## ML antimonene/TaC(100)
ML-r2SCAN+rVV10 results
unrelaxed work of separation: 0.86 J/m²

## ML BiOCl/NiSi2(110)
ML-r2SCAN+rVV10 results
unrelaxed work of separation: 0.27 J/m²

## ML MoSi2N4/ZrC(100)
ML-r2SCAN+rVV10 results
unrelaxed work of separation: 0.39 J/m²

## ML ZrS3/HfTe2
ML-r2SCAN+rVV10 results
unrelaxed work of separation: 0.26 J/m²

## ML PtSe2/Nb2CS2
ML-r2SCAN+rVV10 results
unrelaxed work of separation: 0.31 J/m²

## ML SnO/TaN(110)
ML-r2SCAN+rVV10 results
unrelaxed work of separation: 1.92 J/m²

## monolayer SnS on HfN(100)
ML-r2SCAN+rVV10 results
unrelaxed work of separation: 1.93 J/m²

## ML PtTe2/Pt3Sn(111)
ML-r2SCAN+rVV10 results
unrelaxed work of separation: 1.41 J/m²

## monolayer PtTe2 on Td-MoTe2
ML-r2SCAN+rVV10 results
unrelaxed work of separation: 0.28 J/m²

## ML SnS2/Mg(10-10)
ML-r2SCAN+rVV10 results
unrelaxed work of separation: 7.20 J/m²

## ML h-BN/Ta(100)
ML-r2SCAN+rVV10 results
unrelaxed work of separation: 1.11 J/m²

## ML α-In2Se3 (tetrahedral In down)/Cd(0001)
ML-r2SCAN+rVV10 results
unrelaxed work of separation: 0.36 J/m²

## monolayer WSSe (S side down) on Pd(111)
ML-r2SCAN+rVV10 results
unrelaxed work of separation: 1.32 J/m²

## ML SnO/Td-MoTe2
ML-r2SCAN+rVV10 results
unrelaxed work of separation: 0.20 J/m²

## ML BiOBr/Bi(01-12)
ML-r2SCAN+rVV10 results
unrelaxed work of separation: 0.25 J/m²

## ML MoSi2N4/RhTe2
ML-r2SCAN+rVV10 results
unrelaxed work of separation: 0.29 J/m²